Formula, Functional, Remark, Young's modulus [GPa]
Ta0.51Ti0.24Nb0.17Si0.08O2.34 glass, ML-r2SCAN+rVV10, a learned potential made the glass, 89
Zn0.69Ga0.12In0.12Sn0.07O1.19 glass, ML-r2SCAN+rVV10, a learned potential made the glass, 100
Ge0.34Te0.08S0.58 glass, ML-r2SCAN+rVV10, a learned potential made the glass, 18.0
"silicon aluminum yttrium oxynitride glass (Al/(Si+Al+Y) = 0.09, Y/(Si+Al+Y) = 0.06, N/(N+O) = 0.66)", ML-r2SCAN+rVV10, a learned potential made the glass, 190